According to ML-r2SCAN meta-GGA, MoP/CdTe (001) has an interfacial energy σ of 1.36 J/m².

At the ML-r2SCAN meta-GGA level, Hf2Pd/Ge (100) shows an interfacial energy σ of 0.27 J/m².

According to ML-r2SCAN meta-GGA, Ho/CdTe (001) has an interfacial energy σ of -1.79 J/m².

At the ML-r2SCAN meta-GGA level, V/InGaAs2 (110) shows an interfacial energy σ of 0.23 J/m².

According to ML-r2SCAN meta-GGA, Mo3Ge on AlGaN2(0001) has an interfacial energy σ of 1.86 J/m².

According to ML-r2SCAN meta-GGA, Be4B/6H-SiC (000-1) has an interfacial energy σ of 1.87 J/m².

At the ML-r2SCAN meta-GGA level, YAg/Cd2SeTe (110) shows an interfacial energy σ of -1.49 J/m².

At the ML-r2SCAN meta-GGA level, Mo2C/SiGe (110) shows an interfacial energy σ of 1.36 J/m².

At the ML-r2SCAN meta-GGA level, PdZn on In2AsP(001) shows an interfacial energy σ of 0.85 J/m².

According to ML-r2SCAN meta-GGA, PdH/Si (100), with segregated Ba has an interfacial energy σ of -0.87 J/m².

At the ML-r2SCAN meta-GGA level, MoB/Ge (100) shows an interfacial energy σ of 1.85 J/m².

According to ML-r2SCAN meta-GGA, EuSi2/SiGe (100) has an interfacial energy σ of 0.84 J/m².

According to ML-r2SCAN meta-GGA, ScZn12/SiGe (110) has an interfacial energy σ of 0.80 J/m².

At the ML-r2SCAN meta-GGA level, MgPd/CdSe (0001) shows an interfacial energy σ of 0.11 J/m².

At the ML-r2SCAN meta-GGA level, RuO2 on InAlP2(001) shows an interfacial energy σ of -3.74 J/m².

At the ML-r2SCAN meta-GGA level, InBi/In2AsP (001) shows an interfacial energy σ of 0.41 J/m².

At the ML-r2SCAN meta-GGA level, Zr5Pb3/InGaAs2 (001) shows an interfacial energy σ of -0.59 J/m².

At the ML-r2SCAN meta-GGA level, Ti3Pd5/Ge (110) shows an interfacial energy σ of 0.20 J/m².

According to ML-r2SCAN meta-GGA, ErPt3/c-BN (001) has an interfacial energy σ of 3.90 J/m².

At the ML-r2SCAN meta-GGA level, Sc/CdTe (110) shows an interfacial energy σ of -1.24 J/m².

At the ML-r2SCAN meta-GGA level, VNi2Ga/ZnSe (110) shows an interfacial energy σ of 0.86 J/m².

According to ML-r2SCAN meta-GGA, ScIr/β-Ga2O3 (001) has an interfacial energy σ of -1.61 J/m².

According to ML-r2SCAN meta-GGA, Y2In/CdS (0001) has an interfacial energy σ of -2.93 J/m².

At the ML-r2SCAN meta-GGA level, YSi/CdS (10-10) shows an interfacial energy σ of -1.39 J/m².